Surrogate-model predictions

* Nb$_{2}$Se(001) [C2/m] deposited on CaGe$_{2}$O$_{5}$(010) [P$\bar{1}$]: estimated r2SCAN+rVV10 (remark: this method failed a lab check: work of separation) work of separation 0.68 J/m²
* RbI(100) [Fm$\bar{3}$m] deposited on AlGaAs$_{2}$(001) [P$\bar{4}$m2] [zincblende (100)]: estimated r2SCAN+rVV10 work of separation 0.29 J/m²
* P21/c Pt5Se4(001) on Pm-3n Nb3Au(110): estimated r2SCAN+rVV10 work of separation 3.5 J/m²
* MoO$_{2}$(100) [P4$_{2}$/mnm] deposited on LaGa$_{2}$(0001) [P6/mmm]: estimated r2SCAN+rVV10 work of separation 2.7 J/m²
* InSb(110) [F$\bar{4}$3m] deposited on KHgF$_{3}$(110) [Pm$\bar{3}$m]: estimated r2SCAN+rVV10 work of separation 1.24 J/m²
* V$_{3}$Sn(100) [Pm$\bar{3}$n] deposited on ZnIn$_{2}$Se$_{4}$(001) [I$\bar{4}$]: estimated r2SCAN+rVV10 (remark: this method failed a lab check: work of separation) work of separation 2.33 J/m²
* Ag$_{3}$Sn(001) [Pmmn] deposited on Pd$_{3}$S(111) [Cmcm]: estimated r2SCAN+rVV10 work of separation 2.44 J/m²
* P42/mnm MoO2(100) on Fm-3m CdO(100): estimated r2SCAN+rVV10 (remark: this method failed a lab check: work of separation) work of separation 0.58 J/m²
* Nb$_{2}$B$_{3}$(010) [Cmcm] deposited on Ta$_{3}$B$_{2}$(100) [P4/mbm]: estimated r2SCAN+rVV10 work of separation 5.41 J/m²
* TbHg(111) [Pm$\bar{3}$m] deposited on CaCN$_{2}$(01$\bar{1}$2) [R$\bar{3}$m]: estimated r2SCAN+rVV10 (remark: this method failed a lab check: work of separation) work of separation 0.91 J/m²
* HfC(100) [Fm$\bar{3}$m] deposited on InBi(001) [P4/nmm]: estimated r2SCAN+rVV10 work of separation 0.71 J/m²
* P6/mmm YSi2(10-11) on P63/mmc Sr(10-10): estimated r2SCAN+rVV10 work of separation 1.42 J/m²
* I4/mcm Ta2Si(101) on P42/mnm ZnF2(110): estimated r2SCAN+rVV10 (remark: this method failed a lab check: work of separation) work of separation 1.25 J/m²
* Cmcm Nb2B3(010) on Ccce AuSn4(110): estimated r2SCAN+rVV10 work of separation 2.95 J/m²
* NbGe$_{2}$(0001) [P6$_{2}$22] deposited on MgBe$_{2}$N$_{2}$(0001) [P$\bar{3}$m1]: estimated r2SCAN+rVV10 (remark: this method failed a lab check: work of separation) work of separation 1.45 J/m²
* CuAl2-structured Ni$_{2}$B(101) covered by Sc(0001): estimated r2SCAN+rVV10 (remark: this method has passed no lab check, and failed one on pairs that react) work of separation 4.5 J/m²
* Na$_{2}$PtO$_{2}$(011) [Immm] deposited on AlN(0001)B [P6$_{3}$mc]: estimated r2SCAN+rVV10 work of separation 2.21 J/m²
* TaIrTe$_{4}$(001) [Pmn2$_{1}$] deposited on PbF$_{2}$(110) [Fm$\bar{3}$m]: estimated r2SCAN+rVV10 (remark: this method failed a lab check: work of separation) work of separation 0.25 J/m²
* RbTmS$_{2}$(10$\bar{1}$4) [R$\bar{3}$m] deposited on SrBi$_{2}$O$_{4}$(100) [C2/m]: estimated r2SCAN+rVV10 work of separation 0.38 J/m²
* Cr(100) [Im$\bar{3}$m] deposited on KSnAs(10$\bar{1}$0) [P6$_{3}$mc]: estimated r2SCAN+rVV10 (remark: this method failed a lab check: work of separation) work of separation 1.75 J/m²
* ZrB$_{2}$(11$\bar{2}$0) [P6/mmm] deposited on Ta$_{2}$B(101) [I4/mcm]: estimated r2SCAN+rVV10 work of separation 4.68 J/m²
* W$_{2}$C(111) [Pbcn] deposited on HfN(100) [Fm$\bar{3}$m]: estimated r2SCAN+rVV10 work of separation 3.64 J/m²
* Au(111) on GaN(11−20) (wurtzite structure): estimated r2SCAN+rVV10 (remark: this method failed its lab check) work of separation 1.33 J/m²
* MgB$_{2}$(10$\bar{1}$1) [P6/mmm] deposited on Cr$_{2}$AlC(0001) [P6$_{3}$/mmc]: estimated r2SCAN+rVV10 work of separation 4.26 J/m²
* Lu(0001) [P6$_{3}$/mmc] deposited on KDyS$_{2}$(0001) [R$\bar{3}$m]: estimated r2SCAN+rVV10 (remark: this method failed a lab check: work of separation) work of separation 0.31 J/m²
* PrMg(110) [Pm$\bar{3}$m] deposited on ScAlN$_{2}$(110) [Pmc2$_{1}$] [wurtzite (10-10)]: estimated r2SCAN+rVV10 (remark: this method failed a lab check: work of separation) work of separation 1.76 J/m²
* Pm(0001) [P6$_{3}$/mmc] deposited on SrCl$_{2}$(111) [Fm$\bar{3}$m]: estimated r2SCAN+rVV10 (remark: this method failed a lab check: work of separation) work of separation 0.54 J/m²
* RhSi(111) [P2$_{1}$3] deposited on MgBr$_{2}$(0001) [P$\bar{3}$m1]: estimated r2SCAN+rVV10 (remark: this method failed a lab check: work of separation) work of separation 0.63 J/m²
* Hf$_{2}$S(10$\bar{1}$0) [P6$_{3}$/mmc] deposited on NiAl(110) [Pm$\bar{3}$m]: estimated r2SCAN+rVV10 work of separation 2.46 J/m²
* P-31m Li2ZrF6(10-10) on C2/c LiTa3O8(010): estimated r2SCAN+rVV10 work of separation 1.08 J/m²
* TaSi$_{2}$(0001) [P6$_{4}$22] deposited on Nb$_{3}$Te(111) [Pm$\bar{3}$n]: estimated r2SCAN+rVV10 work of separation 3.88 J/m²
* Ca(111) [Fm$\bar{3}$m] deposited on Ta$_{5}$B$_{6}$(010) [Cmmm]: estimated r2SCAN+rVV10 work of separation 3.04 J/m²